According to ML-HSE06 + spin-orbit coupling, AlAs0.8125P0.1875/Al0.5Ga0.5As on GaAs(110) (remark: this method failed a lab check) has a conduction band offset ΔE_c (positive if lower in the first layer) of 0.33 eV.